Crystal, Method, Electron barrier [eV]
ZrSiO4 (100) (zircon type)/Al (111) interface, ML-r2SCAN+rVV10 with HSE06 band edges, 1.4
Ir(111) on ZnO(10−10) (wurtzite structure), ML-r2SCAN+rVV10 with HSE06 band edges, 0.5